## AgTiWO6 in C2/c, #15, Sb(W) defect
ML-DFT-HSE06 results
remark: further charges may be stable
(1+/0) charge transition level above the VBM: 0.29 eV

## GeO2 in P42/mnm, #136, Li(i) defect
ML-DFT-HSE06 results
remark: further charges may be stable
(1+/0) charge transition level above the VBM: 3.79 eV

## KMgF3 in Pm-3m, #221, Sc(Mg) defect
ML-r2SCAN with HSE06 band edges results
remark: further charges may be stable
(1+/0) charge transition level above the VBM: 8.00 eV

## Sr3InN3 in P63/m, #176, v(N) defect
ML-r2SCAN with HSE06 band edges results
remark: further charges may be stable
(1+/0) charge transition level above the VBM: 1.24 eV

## Sr3In2As4 in Pnnm, #58, As(i) defect
ML-DFT-HSE06 results
remark: further charges may be stable
(1+/0) charge transition level above the VBM: 0.38 eV

## Ba2SeS in R-3m, #166, Br(S) defect
ML-r2SCAN+rVV10 with HSE06 band edges results
remark: further charges may be stable
(1+/0) charge transition level above the VBM: 2.87 eV

## BaPuTiO6 in P-31c, #163, Ti(O) defect
ML-r2SCAN with HSE06 band edges results
remark: further charges may be stable
(1+/0) charge transition level above the VBM: 2.42 eV

## MgSiP2 in I-42d, Au on Si's site
ML-DD-RSH-CAM results
remark: further charges may be stable
(1+/0) charge transition level above the VBM: 0.66 eV

## Zn2V2O7 in C2/m, #12, Sm(Zn) defect
ML-r2SCAN with HSE06 band edges results
remark: further charges may be stable; 4f levels left out
(1+/0) charge transition level above the VBM: 2.92 eV

## SnO2 in Pbcn, #60, Cl(O) defect
ML-DD-RSH-CAM results
remark: further charges may be stable
(1+/0) charge transition level above the VBM: 4.25 eV

## LaCu2InO5 in Pna21, #33, O(i) defect
ML-DFT-HSE06 results
remark: further charges may be stable
(1+/0) charge transition level above the VBM: 0.44 eV

## SrSnS3 in Pnma, #62, S(Sn) defect
ML-r2SCAN+rVV10 with HSE06 band edges results
remark: further charges may be stable
(1+/0) charge transition level above the VBM: 0.54 eV

## Cs4Ra2Al4TeO13 in P-1, Al vacancy
ML-DFT-HSE06 results
remark: further charges may be stable
(1+/0) charge transition level above the VBM: 1.40 eV

## Cu3NbSe2S2 in Cmm2, #35, Zr(Cu) defect
ML-r2SCAN with HSE06 band edges results
remark: further charges may be stable
(1+/0) charge transition level above the VBM: 1.56 eV

## SrMg14VO16 in Pmmm, #47, H(i) defect
ML-DFT-HSE06 results
remark: further charges may be stable
(1+/0) charge transition level above the VBM: 1.81 eV

## Al4SbSiTe3 in P3m1, #156, Te(Al) defect
ML-DFT-HSE06 results
remark: further charges may be stable
(1+/0) charge transition level above the VBM: 0.27 eV